Surrogate-model predictions

WO3(001)/K3OI(100) by estimated r²SCAN+rVV10 => work of separation W_sep 2.15 J/m2
SrN2O6(100)/TmOI(001) by estimated r²SCAN+rVV10 => work of separation W_sep 0.16 J/m2
SnTe(100)/t-ZrO2(001) by estimated r²SCAN+rVV10 => work of separation W_sep 0.4 J/m2
Pm-3m NdHg(111) on Fm-3m PtIn2(111) by estimated r²SCAN+rVV10 => work of separation W_sep 2.03 J/m2
P6/mmm LaZn5(11-21) on Cmcm CaTi2O4(001) by estimated r²SCAN+rVV10 => work of separation W_sep 1.6 J/m2
P63/mmc Sr(10-11) on Cmcm CaAg(010) by estimated r²SCAN+rVV10 => work of separation W_sep 0.89 J/m2
MnPd(110)/Rh(111) by estimated r²SCAN+rVV10 => work of separation W_sep 4.12 J/m2
LaCuOS(001)/HfSe3(001) by estimated r²SCAN+rVV10 => work of separation W_sep 0.83 J/m2
Ta3N5(110)/SrCu2O2(100) by estimated r²SCAN+rVV10 => work of separation W_sep 1.53 J/m2
Pd20Te7(11-20)/SnO2(100) by estimated r²SCAN+rVV10 (remark: this method failed a lab check: work of separation) => work of separation W_sep 0.78 J/m2
Ru(0001) on YSi(010) (CrB structure) by estimated r²SCAN+rVV10 (remark: this method has passed no lab check, and failed one on pairs that react) => work of separation W_sep 3.01 J/m2
Al(110)/LiI(110) by estimated r²SCAN+rVV10 (remark: this method failed a lab check: work of separation) => work of separation W_sep 0.3 J/m2
Bi(01-12)/TbN(100) by estimated r²SCAN+rVV10 (remark: this method failed a lab check: work of separation) => work of separation W_sep 0.67 J/m2
Bi(0001) deposited on fluorite-structured ThO2(110) by estimated r²SCAN+rVV10 (remark: this method failed a lab check: a work of adhesion's change between two substrates) => work of separation W_sep 0.52 J/m2
Pm-3m ScAl3(100) on Fdd2 Y3Ge5(011) by estimated r²SCAN+rVV10 => work of separation W_sep 2.21 J/m2
Er(10-10)/SrHg(110) by estimated r²SCAN+rVV10 => work of separation W_sep 1.61 J/m2
Fm-3m YSe(100) on Cmc21 Sr2Nb2O7(010) by estimated r²SCAN+rVV10 (remark: this method failed a lab check: work of separation) => work of separation W_sep 1.29 J/m2
I4/mcm Mo5Ge3(110) on I4/mcm CuAl2(101) by estimated r²SCAN+rVV10 => work of separation W_sep 3.22 J/m2
Fm-3m Pt(100) on Fm-3m NiSi2(111) by estimated r²SCAN+rVV10 => work of separation W_sep 4.45 J/m2
P4/mmm CoPt(001) on Fd-3m La2Sn2O7(100) by estimated r²SCAN+rVV10 (remark: this method failed a lab check: work of separation) => work of separation W_sep 1.84 J/m2
F-43m ZnSe(110) on Ibam SiS2(100) by estimated r²SCAN+rVV10 => work of separation W_sep 0.16 J/m2
Hf3Al3C5(0001)/SnF4(001) by estimated r²SCAN+rVV10 (remark: this method failed a lab check: work of separation) => work of separation W_sep 3.81 J/m2
SiSe2(100)/Ba3As2O8(0001) by estimated r²SCAN+rVV10 => work of separation W_sep 0.18 J/m2
Pt2Si3(0001)/Ho(10-11) by estimated r²SCAN+rVV10 => work of separation W_sep 3.56 J/m2